Machine-learning estimates, not calculations

With ML-predicted r2SCAN+rVV10, we obtain for a SrMg (110)/cobalt disilicide (110) stack an ideal work of separation (W_sep) of 2.37 J/m^2.

Calculations on a trinickel boride (011)/YRh₂ (100) stack with ML-predicted r2SCAN+rVV10 yield an ideal work of separation (W_sep) of 3.53 J/m^2.

Calculations on strontium (001)/sodium tantalate (001) with ML-predicted r2SCAN+rVV10 (remark: this method failed a lab check: a work of adhesion's change between two substrates) yield a separation work of 1.12 J/m^2.

Calculations on a copper (110)/RbPrSe₂ (10-14) stack with ML-predicted r2SCAN+rVV10 (remark: this method failed a lab check: work of separation) yield an ideal work of separation (W_sep) of 1.03 J/m^2.